At the ML-r2SCAN level, Mn₃Co on a HfSiO₄ substrate (remark: a learned potential made the glass; this method failed a lab check) shows an effective gate work function φ_m,eff of 4.42 eV.
According to ML-r2SCAN with HSE06 band edges, a Pt vacancy (V_{Pt}) in La₂BePtO₆ (P2₁/c) (under the most favorable growth conditions for the defect) (remark: further charges may be stable) has a formation energy with the Fermi level at midgap of 1.39 eV.
At the ML-r2SCAN+rVV10 with HSE06 band edges level, PdP₂O₆(010) (Pmna) covered by FeAl₆(111) (Cmcm) (remark: this method failed a lab check) shows an n-type barrier height of 2.12 eV.
According to ML-HSE06, HgCd2BeTe4 (Pmn21) has an estimated VBM–CBM gap of 1.63 eV.